Learned estimates of DFT results (not simulated directly)

Y3Mg3Zn2Ir [P-62m]
functional: ML-r2SCAN
Fermi-level density of states: 0.91 per eV per atom